Machine-learned estimates follow: all values approximate what the named method would give, and none is a calculation or measurement. Some random noise has been added.

In the case of the NiAl (110)-on-Ti2N (110) interface carrying an amount of N equivalent to 0.33 ML (remark: not checked against measurements), the film-substrate work of separation (including relaxation, with the impurity remaining on the surface where it is more stable) from ML-DFT-r2SCAN is 1.62 J/m^2.
The ML-DFT-HSE06 data give the neutral-interstitial binding energy for a vacancy decorated with one B on adjacent substitutional sites in Si with one Pd atom in an interstitial position attached as 4.36 eV.
ML-r2SCAN+rVV10 predicts the work of separation for Ce (001) on Ta2C (01-11) with 5.7 Mn atoms per square nanometre between them (remark: this method has passed no lab check, and failed one on pairs that react) to be 3.7 J/m^2.
At the ML-DFT-HSE06 level, the E_bind (neutral pair from neutral constituents, energy released on pairing) for a Sn-for-Ge substitution neighboring a Na-for-Ge substitution in zincblende Si0.5Ge0.5 (ordered alloy phase) is 0.5 eV.
The table lists the ML-DFT-r2SCAN bulk-to-interface transfer energy (dopant energy at the best interface site minus that in the semiconductor) for a-La2O3 on Si (100) with Ge substituting for Si at the interface (remark: an idealized interface; a learned potential made the glass) as -0.4 eV.
With exchange and correlation described by ML-DFT-HSE06, the association energy (positive means attraction) for neutral pair from neutral constituents for C on As's site next to Te on As's site in cubic BAs (F-43m) is about 2.05 eV.
Our ML-DFT-HSE06 estimate of the association energy (neutral defects, isolated defects minus complex) for Ba on Ge's site next to interstitial Zr in zinc-blende SiGe (F-43m, an ordered alloy) is 2.6 eV.
We report the ML-DFT-HSE06 binding energy (positive if they attract) (between neutral defects) for a C interstitial paired with an O interstitial in ferroelectric orthorhombic HfO$_{2}$ as about 2.4 eV.
The ML-DFT-r2SCAN number for the segregation energy per dopant atom of a single Na interstitial at the Si3Ge (001) face beneath a layer of a-Sc2O3 (remark: an idealized interface; a learned potential made the glass) is about -3.0 eV.
ML-DFT-HSE06 predicts the sequential binding energy (energy with which the preformed neutral cluster holds one further neutral interstitial) for the defect in diamond cubic silicon (Fd-3m) made by adding one Ag atom in an interstitial position to the vacancy-dopant cluster SnV to be about 3.44 eV.
What does ML-DFT-r2SCAN give for the work of separation of Be (0001) in contact with MoB2 (10-14) across an interface containing 5.7 atoms of Cl per square nanometre (remark: not checked against measurements)? 0.13 J/m^2.
